Approximate values from a learned model for materials that may not exist (not simulated directly)

Calculations on InGaO<sub>3</sub>(10-10) [P6<sub>3</sub>/mmc] with a PrCd(100) [Pm-3m] overlayer with ML-r2SCAN+rVV10 (remark: this method failed a lab check) yield a work per unit area to separate the interface into two free surfaces of 3.1 J/m2.
With ML-r2SCAN+rVV10, we obtain for LuNbO<sub>4</sub>(110) [C2/c] with a HfO<sub>2</sub>(011) [Pbca] overlayer (remark: this method failed a lab check) a work per unit area to separate the interface into two free surfaces of 2.5 J/m2.
Calculations on In<sub>2</sub>Ge<sub>2</sub>O<sub>7</sub>(110) [C2/m] with an YAg(110) [Pm-3m] overlayer with ML-r2SCAN+rVV10 (remark: this method failed a lab check) yield a work per unit area to separate the interface into two free surfaces of 3.0 J/m2.
Calculations on Si<sub>3</sub>N<sub>4</sub>(10-10) [P31c] with a LaPd<sub>3</sub>(110) [Pm-3m] overlayer with ML-r2SCAN+rVV10 (remark: this method failed a lab check) yield a work per unit area to separate the interface into two free surfaces of 2.8 J/m2.
With ML-r2SCAN+rVV10, we obtain for SrMg<sub>2</sub>As<sub>2</sub>(0001) [P-3m1] with a Gd<sub>3</sub>NbO<sub>7</sub>(010) [Cmcm] overlayer (remark: this method failed a lab check) a work per unit area to separate the interface into two free surfaces of 1.0 J/m2.
With ML-r2SCAN+rVV10, we obtain for Pnma BeAl2O4(010) on P-421m BaS3(100) (remark: this method failed a lab check) a work per unit area to separate the interface into two free surfaces of 0.9 J/m2.
With ML-r2SCAN+rVV10, we obtain for Zr<sub>2</sub>InN(10-10) [P6<sub>3</sub>/mmc] with a PtCoO<sub>2</sub>(0001) [R-3m] overlayer, coincidence cell 3 (remark: this method failed a lab check) a work per unit area to separate the interface into two free surfaces of 4.5 J/m2.
Calculations on Im-3m Nb(111) on I4/mmm ZrH2(101), fit 2 with ML-r2SCAN+rVV10 (remark: this method failed a lab check) yield a work per unit area to separate the interface into two free surfaces of 2.9 J/m2.
With ML-r2SCAN+rVV10, we obtain for R32 Ni3Se2(01-12) on Pnma SrZrO3(010) (remark: this method failed a lab check) a work per unit area to separate the interface into two free surfaces of 0.9 J/m2.
With ML-r2SCAN+rVV10, we obtain for SiC(110) [F-43m] with a LaRu<sub>2</sub>(110) [Fd-3m] overlayer (remark: this method failed a lab check) a work per unit area to separate the interface into two free surfaces of 3.7 J/m2.
Calculations on P63mc CdSe(10-10) on Pnma SnSe(001) with ML-r2SCAN+rVV10 (remark: this method failed a lab check) yield a work per unit area to separate the interface into two free surfaces of 0.4 J/m2.
Calculations on P21/c ZrO2(11-1) on P63/mmc WSe2(0001) with ML-r2SCAN+rVV10 (remark: this method failed a lab check) yield a work per unit area to separate the interface into two free surfaces of 0.4 J/m2.
With ML-r2SCAN+rVV10, we obtain for TaIr<sub>3</sub>(111) [Pm-3m] with a La<sub>3</sub>TaO<sub>7</sub>(110) [Cmcm] overlayer (remark: this method failed a lab check) a work per unit area to separate the interface into two free surfaces of 1.8 J/m2.
With ML-r2SCAN+rVV10, we obtain for Cmcm Nb2B3(010) on P-4m2 InGaSb2(100) [zincblende (110)], fit 3 (remark: this method failed a lab check) a work per unit area to separate the interface into two free surfaces of 2.5 J/m2.
Calculations on CdSe(110) [F-43m] with a Pd<sub>2</sub>Ge(10-10) [P-62m] overlayer with ML-r2SCAN+rVV10 (remark: this method failed a lab check) yield a work per unit area to separate the interface into two free surfaces of 1.1 J/m2.
With ML-r2SCAN+rVV10, we obtain for P63/mmc Nb4AlC3(0001) on P43212 Y2Ge2O7(001) (remark: this method failed a lab check) a work per unit area to separate the interface into two free surfaces of 2.3 J/m2.